{"compound": "LaIr5", "space_group": "P6/mmm", "system": "La and Ir on each other's sites, charge: 0", "method": "ML-r²SCAN", "swap energy ΔE_swap for two nearby atoms [eV]": 4.5}
{"compound": "Mg2ScIrPd", "space_group": "No. 166", "system": "Ir_Mg + Mg_Ir antisite pair, charge: 0", "method": "ML-r²SCAN", "swap energy ΔE_swap for two nearby atoms [eV]": 1.9}
{"compound": "CrIrBi", "space_group": "No. 216", "system": "Cr_Bi + Bi_Cr antisite pair, charge: 0", "method": "ML-r²SCAN", "swap energy ΔE_swap for two nearby atoms [eV]": 1.9}
{"compound": "NiCo7", "space_group": "No. 225", "system": "Co_Ni + Ni_Co antisite pair, charge: 0", "method": "ML-r²SCAN", "swap energy ΔE_swap for two nearby atoms [eV]": 0.0}
{"compound": "YWO3", "space_group": "No. 62", "system": "W_Y + Y_W antisite pair, charge: 0", "method": "ML-r2SCAN+U", "swap energy ΔE_swap for two nearby atoms [eV]": 2.7}
{"compound": "Sr6CaZr(LuO3)6", "space_group": "No. 148", "system": "Ca_Sr + Sr_Ca antisite pair, charge: 0", "method": "ML-r²SCAN", "swap energy ΔE_swap for two nearby atoms [eV]": 0.1}
{"compound": "ZnSiN2", "space_group": "No. 33", "system": "Zn_Si + Si_Zn antisite pair, charge: 0", "method": "ML-r²SCAN", "swap energy ΔE_swap for two nearby atoms [eV]": 3.4}
{"compound": "Mg5AgP", "space_group": "P4/mmm", "system": "Ag and Mg on each other's sites, charge: 0", "method": "ML-r²SCAN", "swap energy ΔE_swap for two nearby atoms [eV]": 0.6}